ML-r²SCAN+rVV10 predicts that tetragonal PbTiO₃(100) with a cubic TiN(100) overlayer (remark: this method failed a lab check) has a work of separation per unit area of 2.23 J m-2.
ML-r²SCAN with hybrid band edges gives the interface between Nd₀.₈Ga₀.₂O₁.₅ and GaN (remark: a learned potential made the glass; this method failed a lab check; 4f levels left out) a conduction band offset (Nd₀.₈Ga₀.₂O₁.₅ relative to GaN) of 1.36 eV.
ML-r²SCAN+rVV10, averaged at 300 K gives PbSnGe2Se4 in Pm a direction-averaged hole mass of 0.44 m_e.
ML-r²SCAN+rVV10 with HSE06 band edges gives Os(0001) on SnO2(100) (rutile structure) an Ec − EF at the interface of 0.17 eV.
ML-r²SCAN+rVV10 gives glassy ZnLaWOx (Zn:La:W = 55:37:8) (remark: a learned potential made the glass) a mass density ρm of 6.20 g/cm^3.
ML-r²SCAN gives melt-quenched amorphous Fe–Hf–B (53 at.% Fe, 22 at.% Hf and 25 at.% B) (remark: a learned potential made the glass) an energy of formation of -0.11 eV per atom.
ML-r²SCAN gives a dilute Pd impurity in Hf in No. 194 an enthalpy of dissolution of the solute from its elemental form of -0.31 eV.
ML-r²SCAN predicts that a neutral Li vacancy in LiGaC in P63/mmc (Li-rich) has a formation energy of 1.27 eV.
ML-r²SCAN+rVV10 with HSE06 band edges gives an antimony-on-selenium antisite defect in YSbSe₃ in No. 11 (under the most favorable growth conditions for the defect) (remark: further charges may be stable) an energy of defect formation with the Fermi level at the gap centre of 0.95 eV.
ML-r²SCAN+rVV10 with HSE06 band edges gives CuZn(110) on Li2CO3(001) (zabuyelite structure) an Ec − EF at the interface of 4.09 eV.
ML-r²SCAN gives DyIn₉BiO₁₉ in No. 4 an ion-clamped dielectric constant of 5.43.
ML-r²SCAN+U gives CrS₂O₆ in No. 136 a shear modulus G of 40.7 GPa.
ML-r²SCAN+rVV10 with HSE06 band edges gives F on Te's site in K2TiTe3 in C2/m (in the growth that favours it most) (remark: further charges may be stable) an energy of defect formation with the Fermi level at the gap centre of 0.74 eV.
ML-r²SCAN predicts that K₃SnSF₅ in No. 4 has an estimated energy gap of 3.40 eV.
ML-r²SCAN gives the (0001) surface plane of ScAl₂Ge₂ in No. 164 an electron work function of 4.20 eV.
ML-DD-RSH-CAM predicts that lithium at the beryllium position in BeAl₂GeN₄ in No. 121 (remark: further charges may be stable) has an acceptor ionization energy (-/0) of 1.37 eV.
ML-r²SCAN with HSE06 band edges gives GaN(000-1) with a PtCoO₂ overlayer (remark: this method failed a lab check) an Ec − EF at the interface of 1.47 eV.
an ML model of the study of adsorption in HSE06 (starting from r²SCAN's structures) gives the (110) surface plane of Rh₃Te₄ in No. 12 an adsorption energy E_ads of H at the HSE06 level of -0.11 eV.
an ML model of the study of adsorption in HSE06 (starting from r²SCAN's structures) predicts that the (100) surface of LaCo2Ir3 in Cmcm has an adsorption energy E_ads of H at the HSE06 level of -0.92 eV.
ML-DD-RSH-CAM gives magnesium at the terbium position in Tb₃ONSe₂ in No. 12 (remark: further charges may be stable; 4f levels left out) an acceptor ionization energy (-/0) of 0.77 eV.
ML-RPBE gives the (01-12) surface plane of Pt₈Cu₃Ag₅ in No. 166 an E_ads(O) from RPBE of 1.23 eV.
ML-r²SCAN gives YMnIrGe₂ in No. 119 an E_f of -0.75 eV per atom.
ML-r²SCAN+U gives the Zn–Hf antisite pair in CaZn₃Hf₄O₁₂ in No. 204 (charge: 0) a swap energy ΔE_swap for two nearby atoms of 1.16 eV.
ML-r²SCAN predicts that Sr₂PdHfO₆ in No. 225 has a low-frequency dielectric constant of 24.1.
ML-r²SCAN+rVV10 with HSE06 band edges predicts that Mo(110) on top of Mg₂SiO₄(100) (olivine structure) has an Ec − EF at the interface of 2.77 eV.
ML-r²SCAN predicts that the (01-15) surface of Hf2Ga4N5 in R-3m has an electron work function of 3.59 eV.
ML-r²SCAN predicts that HfCuSnPd₃ in No. 191 (remark: without LO-TO splitting) has a highest phonon wavenumber at q = 0 (without LO–TO splitting) of 230 cm^-1.
ML-r²SCAN gives 4H-SiC(0001) with a NbN overlayer a specific interfacial energy of -0.13 J m-2.
ML-r²SCAN predicts that Ti₄CrFe₂Co₁₂Mo₃ in No. 225 has a plasma energy ħω_p of 2.55 eV.
ML-r²SCAN+rVV10 gives the (110) surface plane of ThOTe in No. 216 a γ_surf of 0.93 J m-2.
an ML model of the study of adsorption in HSE06 (starting from r²SCAN's structures) gives the (001) surface of ZnGeWO6 in P-421m an OH adsorption energy (HSE06) of 2.25 eV.
an ML model of the study of adsorption in HSE06+D4 (starting from r²SCAN's structures) gives the (101) surface of Mg2CuAu9 in P4/mmm an adsorption energy ΔE_F calculated with HSE06+D4 of -0.63 eV.